Machine-learning estimates, not calculations

Task: estimate the ML-HSE06 result for a nearest-neighbor Nb_Ga–Fe_i pair in α-GaN (remark: shallow levels aren't counted).
Answer: transition level above valence band (+4/+3) 0.16 eV